Estimates, from a fitted model

For each compound: ML-estimated band gap [eV]; ML-estimated modulus of compression [gigapascals]; ML-estimated Debye temperature Θ_D [kelvin]
P-3m1 SrZn1.8Mg0.2N2 is 1.76 110 470
Co0.99Cu0.01O is 2.83 170 490
RbCs2AuF6 is 3.09 26 170
CsSiNbS5 is 1.99 22 220
SiSnGa2S6 is 2.45 31 250
PbCu2Se2 is 0.75 48 180
F-43m Zn0.6Cd0.4Se is 2.17 59 230
C2/c KAsAu2Se7 is 1.52 21 150
RbPr2Ag3S0.05Te4.95 is 1.21 34 170
Ba3Ho2(AsS4)4 is 2.48 32 230
Ga0.89In0.11Se is 1.96 34 210
Na3WO4F is 5.07 43 320
Na2GeSe3 is 2.39 23 190
B4BrCl3O4 is 6.52 12 220
Mn0.6Cu0.4O is 1.70 110 390
P4/nmm BiAgTe0.1O0.9S is 1.26 74 220